Rough figures, taken from calculations and perturbed at random.

For reference, the approximate DFT-r2SCAN energy of the highest-lying transition state in which the impurity atom moves for vacancy-mediated Se diffusion on the P sublattice in zincblende GaP (doubly negative) is about 2.35 eV.
Estimated energy of the highest-lying transition state in which the impurity atom moves for vacancy-mediated Mg diffusion on the Sc sublattice in bixbyite Sc<sub>2</sub>O<sub>3</sub> (net charge -4) (remark: The guest and the vacancy have formal charges of one sign, so they may repel, and be kept together only by the definition) (approximate DFT-HSE06): about 1.9 eV.
The entry for vacancy-mediated W diffusion on the Ti sublattice in rocksalt TiC (remark: The C atoms round a vacancy of Ti can bond to each other in many ways, of which a search meets only some) records the approximate DFT-r2SCAN energy of the highest-lying transition state in which the impurity atom moves as 6.75 eV.
As for vacancy-mediated Cl diffusion on the Te sublattice in zincblende ZnTe (triply positive) (remark: The guest and the vacancy have formal charges of one sign, so they may repel, and be kept together only by the definition; The lowest form's or the saddle's largest moves, in the smaller cell and then in HSE06, add up to over 0.8 Å, so HSE06's value is less sure), the energy of the highest-lying transition state in which the impurity atom moves with approximate DFT-r2SCAN comes out at about 0.07 eV.
For vacancy-mediated N diffusion on the Si sublattice in 4H-SiC (doubly negative, unpaired electrons: 1), we find the approximate DFT-r2SCAN energy of the highest-lying transition state in which the impurity atom moves to be about 4.33 eV.
